{"formula": "film of BiGaO3(001) on SrF2(110)", "xc": "ML-r2SCAN+rVV10 with HSE06 band edges", "E_v(BiGaO3) - E_v(SrF2) [eV]": 2.87}
{"formula": "film of BP(111)B on GaS(0001)", "xc": "ML-r2SCAN+rVV10 with HSE06 band edges", "E_v(BP) - E_v(GaS) [eV]": 0.43}
{"formula": "Fm-3m Cs2PtCl6(111) on F-43m GaAs(111)B", "xc": "ML-r2SCAN+rVV10 with HSE06 band edges", "E_v(Cs2PtCl6) - E_v(GaAs) [eV]": -2.39}
{"formula": "film of Sr2PdO3(001) on SiC(111)B (F-43m)", "xc": "ML-r2SCAN+rVV10 with HSE06 band edges", "E_v(Sr2PdO3) - E_v(SiC) [eV]": -0.58}
{"formula": "film of BeO(11-20) on WSe2(0001)", "xc": "ML-r2SCAN+rVV10 with HSE06 band edges", "E_v(BeO) - E_v(WSe2) [eV]": -3.46}
{"formula": "film of RbMnF3(100) on BaS(100)", "xc": "ML-r2SCAN+rVV10 with HSE06 band edges", "E_v(RbMnF3) - E_v(BaS) [eV]": -1.40}
{"formula": "film of Sb2S3(101) on SiC(110) (F-43m), lattice match 2", "xc": "ML-r2SCAN+rVV10 with HSE06 band edges", "E_v(Sb2S3) - E_v(SiC) [eV]": 0.73}
{"formula": "film of SiC(110) (F-43m) on triclinic HfZrO4(001) [baddeleyite (001)]", "xc": "ML-r2SCAN+rVV10 with HSE06 band edges", "E_v(SiC) - E_v(HfZrO4) [eV]": 2.16}
{"formula": "film of CaWO4(001) on rhombohedral InSe(0001)", "xc": "ML-r2SCAN+rVV10 with HSE06 band edges", "E_v(CaWO4) - E_v(InSe) [eV]": -2.85}
{"formula": "film of BeS(110) on PbTe(110)", "xc": "ML-r2SCAN+rVV10 with HSE06 band edges", "E_v(BeS) - E_v(PbTe) [eV]": -1.75}
{"formula": "film of InGaSb2(001) [zincblende (100)] on GaAs(111)B", "xc": "ML-r2SCAN+rVV10 with HSE06 band edges", "E_v(InGaSb2) - E_v(GaAs) [eV]": 0.27}
{"formula": "film of Sb2Te2Se(0001) on triclinic HfZrO4(001) [baddeleyite (001)]", "xc": "ML-r2SCAN+rVV10 with HSE06 band edges", "E_v(Sb2Te2Se) - E_v(HfZrO4) [eV]": 3.17}
{"formula": "film of GeAsSe(001) on NdVO4(010) (C2/c)", "xc": "ML-r2SCAN+rVV10 with HSE06 band edges", "remark": "4f levels left out", "E_v(GeAsSe) - E_v(NdVO4) [eV]": 1.79}
{"formula": "film of SrTiO3(100) on Ba2ZnBi2(011)", "xc": "ML-r2SCAN+rVV10 with HSE06 band edges", "E_v(SrTiO3) - E_v(Ba2ZnBi2) [eV]": -3.62}
{"formula": "film of SrN2O6(110) on LiBr(100)", "xc": "ML-r2SCAN+rVV10 with HSE06 band edges", "E_v(SrN2O6) - E_v(LiBr) [eV]": -2.43}
{"formula": "film of KBr(100) on Si3Ge(112) [diamond structure (110)]", "xc": "ML-r2SCAN+rVV10 with HSE06 band edges", "E_v(KBr) - E_v(Si3Ge) [eV]": -2.70}